Values estimated by a neural network for materials that may not exist:

We ran ML-r2SCAN+U on a NbMgO<sub>3</sub>(01-12) slab in R3c and found that its E<sub>surf</sub> is 1.27 J/m².

We ran ML-r2SCAN meta-GGA on Y2Au3In2 in Cmcm and found that its free-carrier plasma frequency is 3.48 eV.

When P42/mnm ZnF2(101) on P63/mmc K3P(0001) is calculated with ML-r2SCAN+rVV10 with HSE06 band edges, the VBO (ZnF<sub>2</sub> relative to K<sub>3</sub>P) is -5.34 eV.

We ran ML-r2SCAN+rVV10 on C5H6N2O5 in P-1 and found that its electron effective mass m* is 5.8 mₑ.

We ran ML-r2SCAN+U on CrAlO<sub>4</sub> in Cmmm and found that its compression modulus is 243 GPa.

When MgCdTi2O6 in R3 is calculated with ML-r2SCAN meta-GGA (remark: without LO-TO splitting), the highest-frequency Γ mode without LO–TO splitting is 723 cm-1.

We ran ML-r2SCAN meta-GGA on the Cu host with Cr solute at T = 900 K and found that its free energy change per solute atom on segregation from the bulk to grain boundaries is -0.30 eV.

When Zn<sub>3</sub>ThSi in Pm-3m is calculated with ML-r2SCAN meta-GGA, the compression modulus is 102 GPa.